| Formula | Space group | Theory | Estimated Eg^dir (with SOC) [eV] |
|---|---|---|---|
| orthorhombic In12Ga4Ir2O15 | Pnn2, orthorhombic | ML-r2SCAN meta-GGA | 1.68 |
| triclinic CdInAlS4 | P1, triclinic | ML-HSE06 hybrid DFT | 3.21 |